However they are worded, all statements below give machine-learned estimates of the named method's results, not calculations or measurements. Some random noise has been added.

The ML-estimated DFT-r2SCAN data give the dopant segregation energy for substitutional sulfur placed at the Y-on-Si(110) interface (remark: an idealized interface) as about -2.5 eV.
System: interstitial C next to interstitial Fe in BN (F-43m); functional: ML-estimated DFT-HSE06; binding energy (positive if they attract) (between neutral defects): 3.83 eV.
Checked the ML-estimated r2SCAN+rVV10 relaxed work of separation (cost per unit area of detaching the film, with the impurity on the more favourable face) for a film of Rh(111) on La2SiO5(100) with 2.9 hydrogen atoms per square nanometre at the interface (remark: this method failed a lab check: a work of adhesion's change between two substrates) and got 1.1 J m⁻².
The ML-estimated DFT-HSE06 value of the vacancy-dopant cluster binding energy (amount by which the neutral cluster lies below all its isolated neutral parts) for a complex of one vacancy and one C and one Al on adjoining lattice sites in elemental silicon is 1.8 eV.
When the N3V complex in diamond-cubic Ge (Fd-3m) after capturing the Cr_i defect is treated with ML-estimated DFT-HSE06, the incremental binding energy (separate cluster and interstitial minus the combined complex, all neutral) is 2.81 eV.
Entry for a substitutional arsenic atom at the MgIn/Si(001) interface (remark: an idealized interface): ML-estimated DFT-r2SCAN solute segregation energy (energy with the dopant at its preferred interface site less that with it in the semiconductor) = about -1.3 eV.
The short answer is that the ML-estimated DFT-r2SCAN segregation energy per atom (most stable interface position minus a position inside the semiconductor) for the Ag (fcc)/SiGe(001) interface with interstitial carbon (remark: an idealized interface) is -0.8 eV.
Result for a selenium substitutional on arsenic paired with a silicon substitutional on aluminum (SeAs–SiAl) in zinc blende AlAs, ML-estimated DFT-HSE06 level, binding energy (positive if they attract) (between neutral defects): about 0.1 eV.
The ML-estimated DFT-HSE06 data give the binding energy (positive if they attract) (between neutral defects) for the silicon–selenium complex (Si_Hf–Se_O) in o-hafnium oxide (Pca21) as about 2.1 eV.
Density functional theory with ML-estimated DFT-HSE06 puts the pairing energy (neutral defects, energy cost of separating the pair) for the Re-Ru pair (ReSi–RuSi) in silicon-I at 1.25 eV.
The predicted complex binding energy (neutral pair from neutral constituents, isolated defects minus complex) for the P–Cl complex (P_O–Cl_i) in monoclinic gallium oxide, using ML-estimated DFT-HSE06, is 0.2 eV.
The ML-estimated r2SCAN+rVV10 relaxed work of separation for the CoAl(110)/WSi-ended W5Si3(110) junction incorporating phosphorus at 0.58 monolayer coverage (remark: this method has passed no lab check, and failed one on pairs that react) is 2.4 J m⁻².
The predicted pair dissociation energy (energy needed to split the neutral pair into isolated neutral defects) for a pair of adjacent defects in single-layer MoS2 comprising carbon substituting for S and the H_S substitutional defect, using ML-estimated DFT-HSE06, is 1.0 eV.
The predicted binding energy (positive if they attract) (between neutral defects) for a nearest-neighbor Cd<sub>Si</sub>–Ta<sub>Ge</sub> pair in zinc-blende Si<sub>0.5</sub>Ge<sub>0.5</sub> (F-43m, ordered alloy structure), using ML-estimated DFT-HSE06, is 0.91 eV.
As for interstitial Li next to interstitial Na in rhombohedral LaAlO3 (R-3c), the binding energy for neutral defects (> 0 is attractive) with ML-estimated DFT-HSE06 comes out at 1.15 eV.
